Surrogate-model predictions

wurtzite GaN, Cd_Ga-C_i pair by surrogate HSE06 (remark: shallow levels aren't counted) → 0/-1 charge-state transition energy above the VBM 2.47 eV
α-Al2O3, carbon atom occupying an aluminum site paired with indium replacing an aluminum atom by surrogate HSE06 (remark: shallow levels aren't counted) → E(+1/0) − E_VBM 4.72 eV
monoclinic HfO2, Lu on Hf's site next to a vacancy of Hf by ML-HSE06 (remark: shallow levels aren't counted) → E(-1/-3) − E_VBM 2.18 eV
Hf0.5Zr0.5O2 in hafnia's polar orthorhombic form, with Hf and Zr in alternate (001) planes, Mg_Hf-Zn_Zr complex by surrogate HSE06 (remark: shallow levels aren't counted) → ε(+1/0) − E_V 0.63 eV